Crystal; Symmetry; Method; Predicted electronic band gap [eV]
La4Zn2N; I4/mmm; ML-DFT-r2SCAN; 0.00
Sr₂La₃SiAs₃Au; Imma; ML-r²SCAN+rVV10; 0.00
ZrSe₅; Cmcm; ML-r²SCAN+rVV10; 0.00
TiLaGaP; Cmcm; ML-SCAN; 0.00